Neural-network predictions for possibly hypothetical materials (not simulated directly).

amorphous 82.3SiO2·7.4Ta2O5·6.9B2O3·3.4ZrO2 | ML-r²SCAN+rVV10 (remark: a learned potential made the glass) | density (d): 3.0 g/cc
amorphous Hf59Zr19Si16Ti6 oxide | ML-r²SCAN+rVV10 (remark: a learned potential made the glass) | density (d): 7.2 g/cc
amorphous Al48Si31B21 oxide | ML-r²SCAN+rVV10 (remark: a learned potential made the glass) | density (d): 2.5 g/cc
amorphous Mg36As17Se25S22 | ML-r²SCAN+rVV10 (remark: a learned potential made the glass) | density (d): 3.5 g/cc